Within ML-DFT-HSE06, Mg5Sc2AgAuO10 in P-1, no. 2 (remark: without LO-TO splitting) is found to have an ω_max(Γ) of 669 1/cm. Within ML-r2SCAN+rVV10, ordered CdSb0.5As0.5 in P2_1, no. 4 (remark: without LO-TO splitting) is found to have an ω_max(Γ) of 207 1/cm. Within ML-r2SCAN+rVV10, BaAl3GaSe7 in Pc (remark: without LO-TO splitting) is found to have an ω_max(Γ) of 420 1/cm. Ba6Ni25S27 in Pm-3m, no. 221 was studied in ML-DFT-r2SCAN (remark: without LO-TO splitting), where its ω_max(Γ) equals 417 1/cm. SmAgS2 in P2_1/c, no. 14 was studied in ML-DFT-r2SCAN (remark: without LO-TO splitting), where its ω_max(Γ) equals 305 1/cm. Within ML-DFT-r2SCAN, potassium metatitanate in Cmcm, no. 63 (remark: without LO-TO splitting) is found to have an ω_max(Γ) of 814 1/cm. Within ML-DFT-r2SCAN, Ti3AuSb5 in P4/mbm (remark: without LO-TO splitting) is found to have an ω_max(Γ) of 257 1/cm. C4H4CdCl2N6 in C2/c, no. 15 was studied in ML-r2SCAN+rVV10 (remark: without LO-TO splitting), where its ω_max(Γ) equals 3464 1/cm. Mg3Nb3V8B6Ru4 in Pmc21 was studied in ML-DFT-r2SCAN (remark: without LO-TO splitting), where its ω_max(Γ) equals 660 1/cm. Ca2PO3(AsO4) in Cm, no. 8 was studied in ML-DFT-r2SCAN (remark: without LO-TO splitting), where its ω_max(Γ) equals 1083 1/cm. Within ML-DFT-r2SCAN, SrCl2 in P42/mnm (remark: without LO-TO splitting) is found to have an ω_max(Γ) of 228 1/cm. Within ML-r2SCAN+U, MgTi3Zn2O9 in I4/mmm (remark: without LO-TO splitting) is found to have an ω_max(Γ) of 784 1/cm. KLi2Cu3As2 in R-3m was studied in ML-DFT-r2SCAN (remark: without LO-TO splitting), where its ω_max(Γ) equals 361 1/cm. CaSc2FeNi3O14 in Fm-3m, no. 225 was studied in ML-r2SCAN+U (remark: without LO-TO splitting), where its ω_max(Γ) equals 761 1/cm. Within ML-DFT-r2SCAN, Bi7AlSi8O28 in C2, no. 5 (remark: without LO-TO splitting) is found to have an ω_max(Γ) of 1074 1/cm. Within ML-DFT-r2SCAN, Y4GaAl12 in Im-3m, no. 229 (remark: without LO-TO splitting) is found to have an ω_max(Γ) of 338 1/cm. Na3Sr2UTe6 in C2/m, no. 12 was studied in ML-r2SCAN+rVV10 (remark: without LO-TO splitting), where its ω_max(Γ) equals 172 1/cm. hafnium vanadate in P2_1/c, no. 14 was studied in ML-DFT-r2SCAN (remark: without LO-TO splitting), where its ω_max(Γ) equals 1058 1/cm. Within ML-DFT-r2SCAN, PtSbS in P2_13, no. 198 (remark: without LO-TO splitting) is found to have an ω_max(Γ) of 277 1/cm. Within ML-DFT-HSE06, Sr3W2O9 in C2/c, no. 15 (remark: without LO-TO splitting) is found to have an ω_max(Γ) of 926 1/cm. C5H4N4O in P21/c was studied in ML-HSEsol (remark: without LO-TO splitting), where its ω_max(Γ) equals 3402 1/cm. PuOF4 in I4/m, no. 87 was studied in ML-r2SCAN+rVV10 (remark: without LO-TO splitting), where its ω_max(Γ) equals 1089 1/cm. half-Heusler LiBeAs was studied in ML-DFT-r2SCAN (remark: without LO-TO splitting), where its ω_max(Γ) equals 477 1/cm. yttrium metaborate in P2_1, no. 4 was studied in ML-DFT-r2SCAN (remark: without LO-TO splitting), where its ω_max(Γ) equals 1441 1/cm.